Short answer: ML-estimated band gap of Ga1.8Al0.2Se2O7 is 5.19 eV.

Short answer: ML-estimated elastic constant C44 of SbAu2 is 25 GPa.

Short answer: ML-estimated band gap of P21/c C10H7.76B0.24 is 3.93 eV.

Short answer: ML-estimated band gap of Pd3Rb2S4 is 1.91 eV.

Short answer: ML-estimated band gap of Be3P2 is 1.44 eV.

Short answer: ML-estimated Poisson ratio of WV2 is 0.40.

Short answer: ML-estimated bulk modulus of NaC8 is 83 GPa.

Short answer: ML-estimated refractive index of BeKCl3 (Pnma) is 1.56.

Short answer: ML-estimated band gap of BaZn2P0.16As1.84 is 0.37 eV.

Short answer: ML-estimated shear modulus of Nd4Co0.31Ni2.69O10 is 65 GPa.

Short answer: ML-estimated highest phonon frequency of Ni0.15Si0.85 is 444 cm⁻¹.

Short answer: ML-estimated highest phonon frequency of Na0.95Ag0.05O2 is 1042 cm⁻¹.